Surrogate-model predictions

Crystal & Space group & System & Theory & Result \\
\hline
α-Al$_{2}$O$_{3}$ & R-3c & pair made of Zn substituting for Al and Re substituting for Al & ML-estimated HSE06 hybrid DFT & E$_{b}$ (energy cost of separating the pair) for ($\mathrm{Re_{Al}}$–$\mathrm{Zn_{Al}}$)$^{+3}$ from $\mathrm{Re_{Al}}^{+3}$ + $\mathrm{Zn_{Al}}^{0}$ 1.28 eV \\
BN & F-43m & C on N's site next to Mg on B's site & ML-predicted HSE06 hybrid DFT & E$_{b}$ (energy cost of separating the pair) for ($\mathrm{C_{N}}$–$\mathrm{Mg_{B}}$)$^{+1}$ from $\mathrm{C_{N}}^{+1}$ + $\mathrm{Mg_{B}}^{0}$ 1.26 eV \\
2H-MoS$_{2}$ & - & pair made of La substituting for Mo and Cl substituting for S & surrogate HSE06 hybrid DFT & E$_{b}$ (energy cost of separating the pair) for E$_{F}$ at midgap 0.92 eV \\
cubic Cu$_{2}$O & Pn-3m & pair made of the F interstitial and a Cu vacancy & ML-HSE06 hybrid DFT & E$_{b}$ (energy cost of separating the pair) for ($\mathrm{V_{Cu}}$–$\mathrm{F_{i}}$)$^{-1}$ from $\mathrm{V_{Cu}}^{0}$ + $\mathrm{F_{i}}^{-1}$ 1.2 eV \\
monoclinic Ga$_{2}$O$_{3}$ & - & pair made of the Cu interstitial and Zr substituting for Ga & ML-predicted HSE06 hybrid DFT & E$_{b}$ (energy cost of separating the pair) for ($\mathrm{Zr_{Ga}}$–$\mathrm{Cu_{i}}$)$^{0}$ from $\mathrm{Zr_{Ga}}^{+1}$ + $\mathrm{Cu_{i}}^{-1}$ 0.88 eV \\
2H-AlN & - & aluminum divacancy & estimated HSE06 hybrid DFT & E$_{b}$ (energy cost of separating the pair) for ($\mathrm{V_{Al}}$–$\mathrm{V_{Al}}$)$^{+1}$ from $\mathrm{V_{Al}}^{0}$ + $\mathrm{V_{Al}}^{+1}$ 0.83 eV \\
diamond-cubic Ge & Fd-3m & vacancy of Ge next to interstitial Co & surrogate HSE06 hybrid DFT & E$_{b}$ (energy cost of separating the pair) for ($\mathrm{V_{Ge}}$–$\mathrm{Co_{i}}$)$^{0}$ from $\mathrm{V_{Ge}}^{-1}$ + $\mathrm{Co_{i}}^{+1}$ 1.26 eV \\
B4 OZn & - & pair made of the Na interstitial and Al substituting for Zn & ML-predicted HSE06 hybrid DFT & E$_{b}$ (energy cost of separating the pair) for ($\mathrm{Al_{Zn}}$–$\mathrm{Na_{i}}$)$^{+2}$ from $\mathrm{Al_{Zn}}^{+1}$ + $\mathrm{Na_{i}}^{+1}$ -0.55 eV \\